According to ML-r2SCAN meta-GGA, CsPt2Se3 (R-3m, rhombohedral) has a formation energy of -0.79 eV per atom.
According to ML-r2SCAN+rVV10 with HSE06 band edges, HfSe2 monolayer contacted by TaSe2 (remark: this method failed a lab check) has an electron barrier of 0.77 eV.
At the ML-r2SCAN+rVV10 level, Sn(100) on Ti2N(111) (anti-rutile structure) (remark: this method failed a lab check) shows a work of separation of 1.90 J/m².
According to ML-r2SCAN with HSE06's shift, La2O3-HfO2-PbO glass (molar ratio 29:52.9:18.1) (remark: a learned potential made the glass; this method failed a lab check) has an estimated Tauc gap of 3.89 eV.
According to ML-r2SCAN+rVV10, GdHg8P15 (P1) has a bulk modulus of 34.0 GPa.
At the ML-r2SCAN meta-GGA level, Ho2Fe12P7 (Pm) shows a plasma frequency of 1.20 eV.
At the ML-r2SCAN meta-GGA level, SrSc5CuTe8Se (P2_1/c, monoclinic) shows a static dielectric constant of 23.9.
At the ML model of the study of a defect (r2SCAN, against HSE06's band edges) level, Al on Zn's site in ZnO (F-43m) (remark: further charges may be stable) shows a defect's formation energy in mid-gap, under the growth that favours it of -1.10 eV.
At the ML-r2SCAN meta-GGA level, ordered SrI1.6Cl0.4 (P4/n, tetragonal) shows a bulk modulus of 22.3 GPa.
At the ML-r2SCAN meta-GGA level, MgScRhO4 (Imma) shows a static dielectric constant of 11.3.
According to ML-HSE06 hybrid DFT, Sr29HfTi2Bi12O17 (P2_1, monoclinic) has an estimated band gap of 1.24 eV.
According to ML-r2SCAN meta-GGA, BiRe on amorphous ZrO2 (remark: a learned potential made the glass) has a unrelaxed work of separation of 0.14 J/m².